Estimated by a model fitted to DFT

We ran ML-r2SCAN+rVV10 on P42/mnm ZnF2(110) on Pa-3 MgSe2(110) and found that its work per unit area to separate the interface into two free surfaces is 1.35 J/m^2.